ML-r2SCAN+rVV10 with HSE06 band edges predicts that KAuO<sub>2</sub>(011) on an AlSb(110) substrate has a valence band step from AlSb to KAuO<sub>2</sub> of -1.87 eV.

ML-hybrid DFT (HSE06) gives melt-quenched amorphous tantalum aluminum titanium oxide (Ta<sub>0.43</sub>Al<sub>0.29</sub>Ti<sub>0.28</sub>O<sub>2.07</sub>) (remark: a learned potential made the glass) an estimated E<sub>g</sub> including tail states of 4.34 eV.

ML-r2SCAN+rVV10 gives melt-quenched amorphous Se-Lu-Si-Te (17 at.% Lu, 14 at.% Si and 5 at.% Te, balance Se) (remark: a learned potential made the glass) a formation energy of -0.81 eV/atom.

ML-DFT (r2SCAN) predicts that NiIrZn2 (P4/mmm) has a B<sub>0</sub> of 199 GPa.

ML-DFT (r2SCAN) predicts that the (100) surface of Ti2TaPt (Cmcm) has a vacuum work function of 3.97 eV.

ML-DFT (r2SCAN) predicts that a (11-20)-oriented C<sub>19</sub>NiRu<sub>12</sub>Ta<sub>8</sub>Ti<sub>7</sub> surface (P3m1) has a vacuum work function of 4.29 eV.

ML-DFT (r2SCAN) predicts that BeNaP (P3m1) (300 K) has an isotope-pure lattice thermal conductivity (LTC) of 10.9 W/(m K).

ML-r2SCAN+U predicts that Ca and Tl on each other's sites in Tl2CaUF8 (I-4m2) (charge: 0) has a formation energy of a close antisite pair of 0.45 eV.

ML-r2SCAN with HSE06 band edges gives HfSi<sub>2</sub> in contact with O-terminated diamond(111) (remark: this method failed a lab check) a Schottky barrier to the conduction band of 3.14 eV.

ML-DFT (r2SCAN) predicts that melt-quenched amorphous tellurium tantalum oxide (Te<sub>0.71</sub>Ta<sub>0.29</sub>O<sub>2.145</sub>) (remark: a learned potential made the glass) has a static dielectric constant ε<sub>0</sub> of 23.1.

ML-DFT (r2SCAN) predicts that Ni3Au2Al2 (R-3m) has a Drude plasma energy ħΩ_p of 5.62 eV.

ML-r2SCAN+rVV10 with HSE06 band edges gives Fd-3m Gd2Sn2O7(110) on Pm-3m BaSnO3(100) (remark: 4f levels left out) a valence band step from BaSnO<sub>3</sub> to Gd<sub>2</sub>Sn<sub>2</sub>O<sub>7</sub> of -0.26 eV.